## Pd2CsF5 in Imma
ML-HSE06 results
electronic contribution to the dielectric constant: 2.83

## amorphous In94Ba6 oxide
ML-r2SCAN+rVV10 results
remark: a learned potential made the glass
energy of formation: -1.83 eV/atom

## BaF2 (110)–Ag (111) interface
ML-r2SCAN+rVV10 results
remark: this method failed a lab check
separation work: 0.35 J/m²

## Ca10LiH24Cl in C2/m
ML-HSE06 results
estimated band gap: 3.06 eV

## CuCoNi4 in P4/mmm, (112) surface plane
ML-r2SCAN results
surface energy per unit area: 2.12 J/m²

## Ni9Lu2Nd in R-3m, (0001) surface plane
ML-r2SCAN results
NH3 adsorption energy (r2SCAN): -0.97 eV

## Mn8MoNb3 in P3m1, (11-20) surface plane
ML-r2SCAN results
WF: 4.13 eV

## Sn3CuMg3 in C2/m
ML-r2SCAN results
plasma energy ħω_p: 4.67 eV

## crystalline Ru/a-SiO2
ML-r2SCAN results
remark: a learned potential made the glass; this method failed a lab check
Φm,eff: 4.59 eV

## Pu2Er2Mg2InAl in Fmm2
ML-r2SCAN results
enthalpy of formation: -0.28 eV/atom

## GaMgSIO in Cmm2
ML-r2SCAN+rVV10 results
enthalpy of formation: -1.52 eV/atom

## Al6RhNi5 in P2/m
ML-r2SCAN results
G: 77 GPa

## hexagonal Ti2GaC (0001) contact on trigonal GeO2 (10-10)
ML-r2SCAN+rVV10 with HSE06 band edges results
remark: this method failed a lab check
electron Schottky barrier: 0.39 eV

## Rh2Ga5As in I4/mcm
ML-r2SCAN results
estimated band gap: 0.00 eV

## IrCo2In5 in I4/mcm, (321) surface plane
an ML model of the study of adsorption in HSE06 (starting from r2SCAN+rVV10's structures) results
HSE06 adsorption energy of CO: -1.97 eV

## InSbAs2Cl6O5 in Cmc2_1
ML-r2SCAN+rVV10 results
bulk elastic modulus: 16.0 GPa